Machine-learning estimates, not calculations

| Crystal | Space group | Case | Method | Remark | Result |
|---|---|---|---|---|---|
| 2H-molybdenum disulfide | No. 194 | nitrogen-for-sulfur substitution complexed with a vanadium interstitial defect | ML-HSE | - | binding energy (positive if they attract) (N_S(-1) + vanadium_i(+2) → N_S–vanadium_i(+1)) 1.55 eV |
| quartz (SiO2) | P3221 | K atom at an interstitial site beside interstitial K | ML-HSE06 | - | binding energy (positive if they attract) (K_i(+1) + K_i(+1) → K_i–K_i(+2)) -0.95 eV |
| InGaAs2 | P-4m2 | W_int in charge state +4, ordered zinc-blende | ML-estimated HSE06 | - | migration barrier 1.5 eV |
| o-HfO2 | Pca21 | 1NN complex of the Li_Hf substitutional defect with Mo on the Hf sublattice | ML-estimated HSE06 | - | binding energy (attraction positive) for Li_Hf(-3) + Mo_Hf(-2) → Li_Hf–Mo_Hf(-5) -0.72 eV |
| C | Fd-3m | Sn_C-Fe_i complex | ML-HSE06 | - | charge-neutral pair binding energy 0.44 eV |
| monoclinic ZrO2 | P21/c | C on O's site next to W on Zr's site | ML-predicted HSE06 | - | binding energy (attraction positive) for C_O(-2) + W_Zr(+2) → C_O–W_Zr(0) 2.79 eV |
| wurtzite ZnO | - | 1NN complex of the V_Zn defect with the Mo-on-Zn substitution | estimated HSE06 | - | binding energy when E_F lies at the valence band's top 1.06 eV |
| InGaZnO4 | P2/m | Zr in place of one Ga atom beside a Sn atom occupying an In site, an ordered alloy | ML-predicted HSE06 | - | binding energy (positive if they attract) (between neutral defects) -0.23 eV |
| tetragonal SnO | - | In on Sn's site next to interstitial Cr | ML-predicted HSE06 | shallow levels aren't counted | ε(+2/+1) referenced to the valence band edge 0.42 eV |
| rhombohedral LaAlO3 | - | nearest-neighbour pair of an interstitial Co atom and the Ni_Al substitutional defect | ML-HSE06 | - | stabilization energy of the pair in Ni_Al(-1) + Co_i(+1) → Ni_Al–Co_i(0) 0.59 eV |
| zinc-blende InP | - | B on In's site next to F on P's site | ML-predicted HSE06 | shallow levels aren't counted | (+2/0) level measured from the valence band maximum 0.98 eV |
| orthorhombic Si2N2O | - | Ga on Si's site next to Sn on Si's site | ML-predicted HSE06 | - | complex binding energy with E_F at the conduction band's bottom -1.08 eV |
| Si-I | - | nearest-neighbor pair of O on the Si site and As in place of one Si atom | surrogate HSE06 | shallow levels aren't counted | transition level above valence band (0/-1) 1 eV |
| rutile SnO2 | P42/mnm | C on O's site next to interstitial Be | estimated HSE06 | - | complex binding energy, C_O(+4) + Be_i(+2) → C_O–Be_i(+6) -2.26 eV |
| β-Ga2O3 | C2/m | As occupying one O site as a nearest neighbour of the In-on-Ga substitution | surrogate HSE06 | - | energy gain upon As_O(-1) + In_Ga(0) → As_O–In_Ga(-1) -0.04 eV |
| zinc-blende BAs | - | C atom occupying an As site paired with substitutional N on the As sublattice | estimated HSE06 | - | neutral complex dissociation energy 0.01 eV |